Neither calculated nor measured, every value below is a machine-learned model's estimate of what the named method would find. Some random noise has been added.

Estimated relaxed separation work for the Al3Sc(111)/HfSi(210) (FeB structure) junction incorporating 13.2 atoms of Zr per square nanometre (remark: not checked against measurements) (ML-r2SCAN): 2.6 J/m².
For MgO(001) (rock salt structure) covered first with N at a coverage of 0.70 ML and then with CoAl(110) (remark: not checked against measurements), the interfacial work of separation expected from ML-r2SCAN is about 1.57 J/m².
In ML-r2SCAN, the work of adhesion (energy per area to part the interface into relaxed surfaces, leaving the impurity where the energy is lower) associated with the Ti(0001)/YF3(001) (β-YF3 structure) junction incorporating 8.0e14 O atoms per square centimetre (remark: not checked against measurements) is 1.37 J/m².
In this work, the relaxed film-substrate work of separation for the Ir(001)/anti-CdI2-type Nb2C(01-11) stack with 2.3e14 Cr atoms per square centimetre between the layers (remark: not checked against measurements) at the ML-r2SCAN level is about 4.25 J/m2.
